Task: estimate the ML model of a learned potential result for amorphous (SiO2)0.837(Ta2O5)0.128(Y2O3)0.035.
Answer: density 3.43 g/cm³

Q: What does ML-DFT (r2SCAN) give for trigonal BaCeMoO6 (P-31m, trigonal)?
A: The formation energy is -2.91 eV per atom.

Q: What does ML-r²SCAN+rVV10 give for the (112) face of tetragonal SbSn5Te4 (I4/mmm, tetragonal)?
A: The work function is 4.41 eV.

Task: estimate the ML-r²SCAN with HSE06 band edges result for substitutional F on the Se site in monoclinic GeIrSe (P21, monoclinic) (remark: further charges may be stable).
Answer: transition level above valence band (0/-1) 0.68 eV

Task: estimate the ML-DFT (r2SCAN) result for orthorhombic CsLiS3Ti (Cmcm, orthorhombic).
Answer: electronic permittivity by r2SCAN 5.57

Task: estimate the ML-hybrid DFT (HSE06) result for monoclinic Lu3NbO7 (Cm, monoclinic).
Answer: predicted band gap 4.47 eV

Q: What does an ML model of a learned potential give for amorphous LaO1.147N0.235?
A: The density is 5.63 g/cm³.

Q: What does ML-HSE06 with spin–orbit coupling give for In0.125Ga0.875As/Al0.8125Ga0.1875As on GaAs(001) (remark: this method failed a lab check)?
A: The hole barrier from the first layer into the second is 0.53 eV.

Task: estimate the ML model of a learned potential result for amorphous Ga36Ge54Sb10.
Answer: density 4.97 g/cm³

Q: What does ML-HSE06 with spin–orbit coupling give for the AlGaSb (87.5% Al)–In0.375Al0.625As0.5Sb0.5 heterointerface, pseudomorphic on InP0.75Sb0.25(001) (remark: this method failed a lab check)?
A: The hole barrier from the first layer into the second is 0.23 eV.

Task: estimate the ML-DFT (r2SCAN) result for a neutral vacancy on the C sublattice in trigonal C4Nb6Sn3 (P-31m, trigonal) (C-rich).
Answer: formation energy 1.51 eV

Q: What does ML-DFT (r2SCAN) give for monoclinic AgCoHf2 (P21/m, monoclinic)?
A: The plasma frequency is 2.42 eV.

Q: What does ML-r²SCAN+rVV10 give for MgZn3Te4 (P-43m)?
A: The mean linear thermal expansion at 300 K is 7.5 ppm/K.

Q: What does ML-hybrid DFT (HSE06) give for Al on Ti's site in TiSn3O8 (Immm) (remark: further charges may be stable)?
A: The transition level above valence band (+1/0) is 0.30 eV.

Task: estimate the ML-HSE06 with spin–orbit coupling result for the AlGaAs (12.5% Al)–gallium phosphide heterointerface, pseudomorphic on In0.125Al0.875As(001) (remark: this method failed a lab check).
Answer: hole barrier from the first layer into the second 0.17 eV

Q: What does ML-r²SCAN with HSE06 band edges give for the interface between Ni2Ga3 and c-BN(110) (remark: this method failed a lab check)?
A: The electron barrier is 2.56 eV.

Task: estimate the ML-DFT (r2SCAN) result for amorphous Si0.9Al0.06Ta0.04O1.35N0.426 (remark: a learned potential made the glass).
Answer: formation energy -2.38 eV/atom

Task: estimate the ML-DFT (r2SCAN) result for orthorhombic Ba6IrPt2 (Pnnm, orthorhombic).
Answer: formation energy -0.54 eV per atom

Q: What does ML-DFT (r2SCAN) give for triclinic CNb2O24Ti3Y8 (P-1, triclinic)?
A: The shear modulus is 72 GPa.

Task: estimate the ML-DFT (r2SCAN) result for a stack with a mixed oxide of radium (75%) and aluminum (25%) between amorphous SiO2 and amorphous HfO2 (remark: a learned potential made the glass; this method failed a lab check; the HfO2 is largely crystalline).
Answer: threshold shift -0.882 V

Task: estimate the ML-DFT (r2SCAN) result for Si7In12Pd (R-3).
Answer: plasma frequency 3.54 eV

Q: What does ML-r²SCAN+rVV10 give for orthorhombic Bi3GaSe6 (Cmc21, orthorhombic) (T = 300 K)?
A: The isotopically pure lattice thermal conductivity is 0.55 W/(m K).

Q: What does ML-HSE06 with spin–orbit coupling give for In0.125Al0.5625Ga0.3125N/In0.125Al0.375Ga0.5N on ZnO(10−10) (remark: this method failed a lab check)?
A: The electron barrier from the first layer into the second is -0.17 eV.

Q: What does ML-hybrid DFT (HSE06) give for interstitial Si in MoSiSe4 (Cmmm) (remark: further charges may be stable)?
A: The transition level above valence band (+1/0) is 0.76 eV.